Estimates, from a fitted model

# ML-estimated elastic constant C12 [GPa]; ML-estimated Debye temperature [K]; ML-estimated mean atomic volume [Å^3]; ML-estimated bulk modulus B [GPa]
Hf0.6Nb0.4 intermetallic is 92, 159, 20.6, 114
Mn0.8Co0.2O (manganese cobalt oxide) is 120, 467, 10.94, 148
Sn0.9Zr0.1Te (tin zirconium telluride) is 7.7, 197, 31.2, 38.5
Fe0.9Ni0.1 intermetallic (space group Im-3m) is 128, 425, 11.94, 148
YNi2B2S (space group I4/mmm) is 107, 474, 12.35, 155
Si0.98Mn0.02 is 61, 602, 19.86, 94
Tb3SiGa2Co3 is 49.1, 313, 17.98, 93
YSn intermetallic is 34.2, 281, 27.0, 69
KRbRuBr5 (potassium rubidium ruthenium bromide) is 9.7, 125, 32.6, 12.0
CsKCl2 (cesium potassium chloride) (space group Fm-3m) is 7.5, 172, 35.3, 16.9
MnSiC3Cd6 is 68, 251, 16.31, 90
Mg3Al2C3O12 is 89, 720, 9.23, 125
PbMg0.66Nb0.34O3 (lead magnesium niobium oxide) is 78, 356, 12.98, 111
Al0.95Zn0.05Sb (aluminum zinc antimonide) is 43.9, 290, 28.8, 57
MoV intermetallic is 148, 404, 14.55, 218
BeO0.9S0.1 is 120, 1035, 8.22, 178
LuFe4.46Ga7.54 intermetallic is 55, 352, 14.74, 122
Cd(SbS3)2 is 27.4, 221, 23.2, 34.1
KTa3Mg2O10 (potassium tantalum magnesium oxide) is 92, 422, 13.10, 107
Mn2.43Fe0.4559Bi0.0141Ca0.12Al1.98Si3O12 is 110, 723, 9.85, 178
As(HO)3 is 15.4, 286, 10.85, 16.8
K2CaY3F13 (potassium calcium yttrium fluoride) is 47.0, 383, 14.18, 70
Dy1.96O7Pt0.04Re2 is 134, 423, 12.28, 187
Ce2AsP4 is 43.9, 308, 21.5, 73
potassium hexabromopalladate(IV) (K2PdBr6) is 13.3, 142, 30.1, 16.2
Fe2.925Ca0.081Zn0.069Co1.9Si2.85Ge0.15O12 is 107, 606, 10.45, 157
KPdF3 (potassium palladium fluoride) is 45.3, 307, 15.14, 67
Cu3MgTa2O9 (copper magnesium tantalum oxide) is 102, 406, 11.22, 123
NSi is 89, 672, 12.03, 87
Sr(HO)2 is 29.1, 337, 11.96, 31.8
Mn0.56Zn3.44 intermetallic is 56, 331, 14.93, 85
Hf0.8Nb0.2C0.94 (hafnium niobium carbide) is 118, 565, 12.40, 249